- GdMn2O5 (P-6m2), at 300 K: ML-r²SCAN+U cutoff frequency for 50% of the phonon heat transport 63.9 cm⁻¹